# Estimates from a network trained on simulations for real and hypothetical materials

Compound  Symmetry  Functional  Result
NaY2Bi7  R-3m  ML-r²SCAN  V/N 32 Å³ per atom
AuLaSb  P6_3/mmc  ML-r²SCAN  density of states at the Fermi energy 0.040 per eV per atom
AuPF6  P-1  ML-r²SCAN  second-order elastic constant C44 9 GPa
Ho21Cs6Se34Cl  C2/m  ML-r2SCAN+rVV10 shifted to the HSE06 gap  α_direct at λ = 589 nm 0 per μm